Compound & Space group & Case & Method & Remark & Result \\
\hline
a-Zn$_{0.71}$Ga$_{0.29}$O$_{1.145}$ & - & - & ML-r2SCAN+rVV10 & a learned potential made the glass & elastic modulus 91 GPa \\
F-43m AlAs(100) on P-43m Cu3NbSe4(100) & - & - & ML-r2SCAN+rVV10 with HSE06 band edges & - & ΔE$_v$ (AlAs relative to Cu$_3$NbSe$_4$) 1.25 eV \\
B6 Ca3 Mg9 Ni20 Pt2 & Pbam, No. 55 & - & ML-r²SCAN & - & bulk elastic modulus 132 GPa \\
Tl in W at 450 K & - & - & ML-r²SCAN & - & grain boundary segregation free energy -1.90 eV \\
NiGe(210) covered by Sr(001) & - & - & ML-r2SCAN+rVV10 & this method failed a lab check & W$_{sep}$ 1.97 J m⁻² \\
Ba6Zn2MoO11 & Pm & - & ML-r²SCAN & - & average electron effective mass 2.40 mₑ \\
body-centered cubic V(100)/tetragonal AgGaS$_2$(101) & - & - & ML-r2SCAN+rVV10 & this method failed a lab check & W$_{sep}$ 3.01 J m⁻² \\
amorphous Ga9Ag4Te74Se13 & - & - & ML-r2SCAN+D3 & a learned potential made the glass & formation energy per atom -0.04 eV atom⁻¹ \\
Pd$_2$Si/In$_2$AsP(110) metal-semiconductor junction & - & - & ML-r²SCAN & - & γ$_{int}$ 0.81 J m⁻² \\
amorphous HfO$_2$ with a Cd overlayer, interfacial oxygen 4.5 nm⁻² & - & - & ML-r²SCAN & a learned potential made the glass & W$_{sep}$ (unrelaxed) 2.91 J m⁻² \\
Ir1 Sr3 Zn3 & Cmcm, No. 63 & Ir vacancy (V$_{Ir}$) diffusion, path: the easiest & ML-r2SCAN on a learned potential's paths & - & diffusion barrier 1.78 eV \\
Ga1 In1 Sb2 & P$\bar{4}$m2, No. 115 & Sb antisite on the Ga site (Sb$_{Ga}$), optimal growth conditions for forming the defect & ML-r2SCAN+rVV10 with HSE06 band edges & further charges may be stable & defect formation energy at mid-gap 1.16 eV \\